Estimates, from a fitted model

For each compound: ML-estimated fundamental gap [electron volts]; ML-estimated Debye temperature Θ_D [K]; ML-estimated formation energy [eV per atom]
Cs(SnSe2)2 = 1.63, 141, -0.70
BiLiSe2 = 0.21, 204, -0.73
Ag0.02Tl0.98SmTe2 = 0.91, 154, -1.16
In0.68Ga0.32As = 0.60, 264, -0.32
TiPS2 = 0.63, 391, -1.10
Rb2SCl6 (space group Fm-3m) = 2.56, 178, -1.18
Ni3LiSn2O6 = 2.16, 374, -1.51
KNa4AsS4 = 2.76, 261, -1.09
ZrVN3 = 1.49, 520, -1.21
Mo0.69W0.31S0.29Se1.71 = 1.64, 253, -0.76
PrNd2BrO4 (space group P4/mmm) = 3.75, 308, -3.50
NaO4PbSm (space group Pnma) = 2.65, 334, -2.23
La4Sr3O10 = 4.99, 364, -3.42
Na3GaSb2 = 0.83, 206, -0.43
CaFe10.8Ga1.2O19 = 2.08, 586, -1.87
Ag5.91Ba6Sn1.09S16 = 1.87, 212, -1.15
CsEuGeS4 = 1.83, 184, -1.40
NdAgS2 = 2.15, 249, -1.54
Ce0.4Sm0.6VO4 = 2.40, 394, -3.16
NaFeI4O12 = 2.53, 267, -0.71
ErBiTe1.7W0.3O9 = 3.18, 348, -1.87
Mo0.95V0.05Se1.82Te0.16 = 1.26, 253, -0.72
LiYSO = 4.51, 425, -2.77
CsZn2BF2O3 = 6.11, 263, -2.46